Machine-learning estimates, not calculations

{"compound": "I4/mmm Y₂BiO₂(001)/I4/mcm Ba₃TiS₅(001) stack", "method": "ML-predicted r2SCAN+rVV10", "remark": "this method failed a lab check: work of separation", "interfacial work of separation [J/m2]": 1.12}